Values estimated by a neural network for possibly hypothetical materials:

With ML-r²SCAN, we obtain for a neutral Ga monovacancy in Ba₂Ir₃Ga₉ (C2/c, monoclinic) (Ga-rich chemical potentials) an energy of formation of 1.50 eV.